{"compound": "AlGa₂InS₄", "space_group": "P3m1", "system": "antisite indium on the gallium sublattice (In_Ga)", "method": "ML-r2SCAN+rVV10 with HSE06 band edges", "remark": "further charges may be stable", "transition level above valence band (+1/0) [eV]": 0.10}
{"compound": "CuLa₃GeSe₇", "space_group": "P6₃", "system": "lanthanum-site zirconium (Zr_La)", "method": "ML-DD-RSH-CAM", "remark": "further charges may be stable", "transition level above valence band (+1/0) [eV]": 1.83}
{"compound": "ScLiCs₂F₆", "space_group": "Fm3̄m", "system": "fluorine interstitial (Fᵢ)", "method": "ML-r2SCAN with HSE06 band edges", "remark": "further charges may be stable", "transition level above valence band (+1/0) [eV]": 1.28}
{"compound": "HfSe₂", "space_group": "P3̄m1", "system": "hafnium-site tantalum (Ta_Hf)", "method": "ML-r2SCAN+rVV10 with HSE06 band edges", "remark": "further charges may be stable", "transition level above valence band (+1/0) [eV]": 0.75}
{"compound": "GaZnAgTe₃", "space_group": "Cm", "system": "zinc-site neodymium (Nd_Zn)", "method": "ML-r2SCAN+rVV10 with HSE06 band edges", "remark": "further charges may be stable; 4f levels left out", "transition level above valence band (+1/0) [eV]": 0.92}
{"compound": "SiSeS", "space_group": "C2/m", "system": "sulfur-site oxygen (O_S)", "method": "ML-r2SCAN+rVV10 with HSE06 band edges", "remark": "further charges may be stable", "transition level above valence band (+1/0) [eV]": 0.01}
{"compound": "disilver sulfide (Ag2S)", "space_group": "Pn-3m, No. 224", "system": "Tb-on-Ag substitution", "method": "ML-r2SCAN with HSE06 band edges", "remark": "further charges may be stable; 4f levels left out", "transition level above valence band (+1/0) [eV]": 1.67}
{"compound": "CdSnAsP", "space_group": "Cc", "system": "As vacancy", "method": "ML-DD-RSH-CAM", "remark": "further charges may be stable", "transition level above valence band (+1/0) [eV]": 0.51}
{"compound": "Al₂MgLi₂S₅", "space_group": "P2₁", "system": "magnesium vacancy defect (Vac_Mg)", "method": "ML-r2SCAN with HSE06 band edges", "remark": "further charges may be stable", "transition level above valence band (+1/0) [eV]": 0.90}
{"compound": "AgIn2PS2", "space_group": "I-4m2", "system": "P vacancy", "method": "ML-hybrid DFT (HSE06)", "remark": "further charges may be stable", "transition level above valence band (+1/0) [eV]": 0.90}
{"compound": "Ag₃Ga₅Cs₂Te₁₀", "space_group": "I4̄2d", "system": "tellurium interstitial (Teᵢ)", "method": "ML-hybrid DFT (HSE06)", "remark": "further charges may be stable", "transition level above valence band (+1/0) [eV]": 0.31}
{"compound": "La₂O₄", "space_group": "C2/m", "system": "oxygen-site iodine (I_O)", "method": "ML-hybrid DFT (HSE06)", "remark": "further charges may be stable", "transition level above valence band (+1/0) [eV]": 2.37}
{"compound": "Ba3MgNb2O9", "space_group": "P-3m1", "system": "interstitial H", "method": "ML-r2SCAN with HSE06 band edges", "remark": "further charges may be stable", "transition level above valence band (+1/0) [eV]": 3.90}
{"compound": "BeCd₃Se₄", "space_group": "P4̄3m", "system": "cadmium-site thulium (Tm_Cd)", "method": "ML-hybrid DFT (HSE06)", "remark": "further charges may be stable; 4f levels left out", "transition level above valence band (+1/0) [eV]": 2.10}
{"compound": "SnZnO₃", "space_group": "R3c", "system": "hydrogen interstitial (Hᵢ)", "method": "ML-DD-RSH-CAM", "remark": "further charges may be stable", "transition level above valence band (+1/0) [eV]": 4.38}
{"compound": "La₂SrO₄", "space_group": "Fd3̄m", "system": "oxygen vacancy defect (Vac_O)", "method": "ML-r2SCAN with HSE06 band edges", "remark": "further charges may be stable", "transition level above valence band (+1/0) [eV]": 4.14}
{"compound": "C₈H₈OS", "space_group": "P2₁/c", "system": "carbon-site bismuth (Bi_C)", "method": "ML-DD-RSH-CAM", "remark": "further charges may be stable", "transition level above valence band (+1/0) [eV]": 2.18}
{"compound": "Au₂ZnF₈", "space_group": "P2₁/c", "system": "zinc-site titanium (Ti_Zn)", "method": "ML-DD-RSH-CAM", "remark": "further charges may be stable", "transition level above valence band (+1/0) [eV]": 4.41}
{"compound": "Zn₂MgO₃", "space_group": "Imm2", "system": "zinc-site aluminum (Al_Zn)", "method": "ML-DD-RSH-CAM", "remark": "further charges may be stable", "transition level above valence band (+1/0) [eV]": 4.87}
{"compound": "pyrite PtN₂", "system": "nitrogen-site carbon (C_N)", "method": "ML-r2SCAN with HSE06 band edges", "remark": "further charges may be stable", "transition level above valence band (+1/0) [eV]": 0.10}
{"compound": "MgZnH₁₀C₉O₆", "space_group": "Cc", "system": "zinc-site neodymium (Nd_Zn)", "method": "ML-DD-RSH-CAM", "remark": "further charges may be stable; 4f levels left out", "transition level above valence band (+1/0) [eV]": 5.28}
{"compound": "CdCu₂GeTeSe₃", "space_group": "Cm", "system": "germanium-site chromium (Cr_Ge)", "method": "ML-hybrid DFT (HSE06)", "remark": "further charges may be stable", "transition level above valence band (+1/0) [eV]": 0.01}
{"compound": "SnZnCuAgSe₄", "space_group": "I4̄", "system": "zinc-site neodymium (Nd_Zn)", "method": "ML-r2SCAN+rVV10 with HSE06 band edges", "remark": "further charges may be stable; 4f levels left out", "transition level above valence band (+1/0) [eV]": 0.71}
{"compound": "SiC", "space_group": "P6₃mc", "system": "silicon-site phosphorus (P_Si)", "method": "ML-hybrid DFT (HSE06)", "remark": "further charges may be stable", "transition level above valence band (+1/0) [eV]": 2.95}
{"compound": "CdP₂", "space_group": "I4₁22", "system": "phosphorus-site oxygen (O_P)", "method": "ML-hybrid DFT (HSE06)", "remark": "further charges may be stable", "transition level above valence band (+1/0) [eV]": 1.26}
{"compound": "β-NaFeO2-type SnMgN₂", "system": "magnesium-site indium (In_Mg)", "method": "ML-r2SCAN with HSE06 band edges", "remark": "further charges may be stable", "transition level above valence band (+1/0) [eV]": 2.26}
{"compound": "ordered Ge₀.₅Si₀.₅S₂", "space_group": "I4̄", "system": "germanium-site antimony (Sb_Ge)", "method": "ML-hybrid DFT (HSE06)", "remark": "further charges may be stable", "transition level above valence band (+1/0) [eV]": 1.92}
{"compound": "AgLaBaTe₂S", "space_group": "Cmcm", "system": "tellurium vacancy defect (Vac_Te)", "method": "ML-hybrid DFT (HSE06)", "remark": "further charges may be stable", "transition level above valence band (+1/0) [eV]": 1.16}
{"compound": "NaK₂Sb", "space_group": "Cmcm", "system": "potassium-site silicon (Si_K)", "method": "ML-r2SCAN+rVV10 with HSE06 band edges", "remark": "further charges may be stable", "transition level above valence band (+1/0) [eV]": 1.07}
{"compound": "Sn₂Zn₁₀Ti₃O₂₂", "space_group": "P2/c", "system": "oxygen vacancy defect (Vac_O)", "method": "ML-r2SCAN with HSE06 band edges", "remark": "further charges may be stable", "transition level above valence band (+1/0) [eV]": 1.04}
{"compound": "AgRbSe₄", "space_group": "P2₁2₁2₁", "system": "selenium-site fluorine (F_Se)", "method": "ML-r2SCAN+rVV10 with HSE06 band edges", "remark": "further charges may be stable", "transition level above valence band (+1/0) [eV]": 0.46}
{"compound": "Zn₂HgS₃", "space_group": "Fdd2", "system": "zinc-site iron (Fe_Zn)", "method": "ML-hybrid DFT (HSE06)", "remark": "further charges may be stable", "transition level above valence band (+1/0) [eV]": 0.70}